Estimated by a model fitted to DFT

| Crystal | Functional | Work of separation [J/m²] |
|---|---|---|
| Pm-3m YAg(110) on Fm-3m TiN(100) | ML-estimated r2SCAN+rVV10 | 1.8 |
| BiGaO3(010)/BiNbO4(010) junction | ML-estimated r2SCAN+rVV10 | 1.57 |
| Ag2F(10-10)/V3B2(100) junction | ML-estimated r2SCAN+rVV10 | 3.93 |
| F-43m AlAs(110) on P4mm PbTiO3(100) | ML-estimated r2SCAN+rVV10 | 1.08 |